# Learned estimates of DFT results (not calculations)

Sc2Ca2SrB4O12 (I-42d, tetragonal) by ML-r²SCAN → electron Fröhlich coupling constant 7.0
CdZnSi2As4 (I-4) by ML-r²SCAN → electron Fröhlich coupling constant 0.091
TaY2BO10 (Cmm2, orthorhombic) by ML-r²SCAN → electron Fröhlich coupling constant 6.5
CoPSe (P42/n) by ML-r²SCAN → electron Fröhlich coupling constant 0.162
SeS (P1, triclinic) by ML-r2SCAN+rVV10 and r2SCAN → electron Fröhlich coupling constant 0.136
InSc3Se6 (C2/c, monoclinic) by ML-r²SCAN → electron Fröhlich coupling constant 1.30
AgLaRaTeSe2 (Cmcm, orthorhombic) by ML-r2SCAN+rVV10 and r2SCAN → electron Fröhlich coupling constant 2.06
Rb3NbO8 (I-42m, tetragonal) by ML-r²SCAN → electron Fröhlich coupling constant 9.7
Ga2CaBa2P4 (C2/m, monoclinic) by ML-r2SCAN+rVV10 and r2SCAN → electron Fröhlich coupling constant 0.69
ZnSe2 (Pa-3) by ML-r²SCAN → electron Fröhlich coupling constant 0.83
BaVBiMo4PdO16 (P-1) by ML-r²SCAN → electron Fröhlich coupling constant 6.2
ZnY2O4 (Imma) by ML-r²SCAN → electron Fröhlich coupling constant 1.98